Provenance: each value below was estimated by a machine-learned model emulating the named method, and none was calculated or measured. Some random noise has been added.

For the film-substrate work of separation (including relaxation, with the impurity remaining on the surface where it is more stable) of an interface holding a sheet density of 1.2e15 P atoms per cm² between Fe(110) and Pd-ended delafossite-type PdCoO2(0001) (remark: this method has passed no lab check, and failed one on pairs that react), ML-predicted r2SCAN+rVV10 yields 4.92 J/m².
ML-predicted r2SCAN puts the separation energy per unit area (after relaxation, impurity kept on the side that minimizes the energy) for a layer of Pt(001) on a substrate of SiO2(101) (α-cristobalite structure) with an amount of C equivalent to 0.58 ML sandwiched between them (remark: not checked against measurements) at about 0.2 J/m2.
The ML-predicted r2SCAN result for the work of separation (relaxed, with the impurity staying on whichever surface gives the lower energy) of an interface holding S impurities at 3.4e14 cm⁻² between Ag(111) and rutile-type RuO2(110) (remark: not checked against measurements) is 0.7 J/m2.
Result for the Co(0001)/β-gallia-type Ga2O3(100) junction incorporating 0.70 ML of C (remark: not checked against measurements), ML-predicted r2SCAN level, work of separation: 0.09 J/m2.
The separation energy per unit area (after relaxation, impurity kept on the side that minimizes the energy) that ML-predicted r2SCAN+rVV10 assigns to the Os(0001)/PtCoO2(01-12) (delafossite structure) boundary decorated with a sheet density of 5.8e14 Cl atoms per cm² (remark: this method has passed no lab check, and failed one on pairs that react) is 0.6 J/m².
We report the ML-predicted r2SCAN+rVV10 work of separation for the Pb(111)/Sr-ended SrVO3(001) (cubic perovskite structure) stack with C at 0.44 monolayer coverage between the layers (remark: this method has passed no lab check, and failed one on pairs that react) as about 0.6 J/m².
The value we adopt for the ML-predicted r2SCAN+rVV10 work of adhesion (energy per area to part the interface into relaxed surfaces, leaving the impurity where the energy is lower) of an interface holding an amount of O equivalent to 0.67 ML between Rh(001) and HfO2(001) (tetragonal zirconia structure) (remark: this method failed a lab check: a work of adhesion's change between two substrates) is 1.05 J/m2.
For the Pd(111)/Hf-ended orthorhombic perovskite-type SrHfO3(101) stack with 9.0e14 B atoms per square centimetre between the layers (remark: not checked against measurements), we find the ML-predicted r2SCAN separation energy per unit area (after relaxation, impurity kept on the side that minimizes the energy) to be 0.89 J/m2.
System: an interface holding 13.7 atoms of H per square nanometre between TiAl(101) and rock salt-type LiCl(110) (remark: this method failed a lab check: a work of adhesion's change between two substrates); functional: ML-predicted r2SCAN+rVV10; relaxed separation energy per unit area: about 0.3 J/m2.
For the relaxed interfacial work of separation of the Ni(111)/Ga2O3(0001) (corundum structure) boundary decorated with a sheet density of 1.4e15 O atoms per cm² (remark: this method failed a lab check: a work of adhesion's change between two substrates), ML-predicted r2SCAN+rVV10 yields about 1.1 J/m2.
Q: What is the ML-predicted r2SCAN+rVV10 relaxed separation energy per unit area for Ni(001) on rock salt-type TaN(001) with 4.2 S atoms per square nanometre where the two meet (remark: this method has passed no lab check, and failed one on pairs that react)? A: about 1.8 J/m2.
For the relaxed separation work (lower of the values for leaving the impurity on the film or on the substrate) of HfO2(101) (tetragonal zirconia structure) coated with Re(0001), with 0.71 ML of O at the boundary (remark: not checked against measurements), ML-predicted r2SCAN yields about 0.73 J/m2.
ML-predicted r2SCAN+rVV10 relaxed film-substrate work of separation for the Ta(110)/AlF3(01-12) (rhombohedral trifluoride structure) junction incorporating P impurities at 5.2e14 cm⁻² (remark: this method failed a lab check: a work of adhesion's change between two substrates): about 0.8 J/m2.
For W(110) on Hf-ended orthorhombic perovskite-type SrHfO3(101) with 6.0e14 Cl atoms per square centimetre between them (remark: not checked against measurements), ML-predicted r2SCAN gives the relaxed adhesion energy (work per area to split the interface, minimized over which surface keeps the impurity) as 0.1 J/m².
In ML-predicted r2SCAN+rVV10, the relaxed separation work (lower of the values for leaving the impurity on the film or on the substrate) associated with K(110) on Ti-ended Ti2AlN(0001) (211 MAX structure) with 13.1 atoms of Mn per square nanometre where the two meet (remark: this method has passed no lab check, and failed one on pairs that react) is 1.3 J/m2.
The table lists the ML-predicted r2SCAN impurity-modified work of separation for Pd(111)/WC-ended W2C(110) (ζ-Fe2N structure) with Cl at 5.8 atoms per nm² between film and substrate (remark: not checked against measurements) as 0.19 J/m2.
